NbGeAs [Pnma, #62], (210) face by ML-r2SCAN → adsorption energy of F by r2SCAN -1.44 eV
Co with K in solid solution (700 K) by ML-r2SCAN → free energy of segregation to grain boundaries -1.86 eV
Y2O2(O2) [C2/m, #12], O vacancy (V_O) by ML-HSE06 (remark: further charges may be stable) → transition level above valence band (0/-1) 2.69 eV
Rb2KCu3P2 [R-3m] by ML-HSE06 → predicted band gap 2.02 eV
Ag2GeS3 [Cmc2_1, #36], B-on-Ge substitution (B_Ge) by ML-DD-RSH-CAM (remark: further charges may be stable) → transition level above valence band (0/-1) 0.48 eV
tetragonal BaHBr(001) covered by cubic Pt(110) by ML-r2SCAN+rVV10 (remark: this method failed a lab check) → work of separation 0.94 J/m²
C6H8I4N4Cd [C2/c] by ML-r2SCAN+rVV10 → hole mass 2.80 m_e
BiAsSe3 [R-3] by ML-r2SCAN → hole mass 0.70 m_e